Crystal	Space group	Theory	Result
C13H9ClCd2	P-1, No. 2	ML-r²SCAN+rVV10	m_h 4.0 m_0
B1 Ga3 N4	Pmn2_1, No. 31	ML-HSE06 with spin-orbit coupling where it matters, averaged at 300 K, over all directions	average hole effective mass (HSE06) 1.13 m_0
VO2Cl	Pnma	ML-r²SCAN+rVV10	m_h 3.4 m_0
Cr2 Mg1 S6 Ti1	R3, No. 146	ML-r2SCAN	m_h 1.42 m_0
H6 I2 Mg1 N2	C2/m, No. 12	ML-r2SCAN	m_h 1.45 m_0
Si15H11FN2O3S	P-1	ML-r²SCAN+rVV10	m_h 2.40 m_0
In3CrCl6	R-3c	ML-r²SCAN+U	m_h 1.03 m_0
Fe1 Ge1 O7 V2	C2/m, No. 12	ML-r²SCAN+U	m_h 11.9 m_0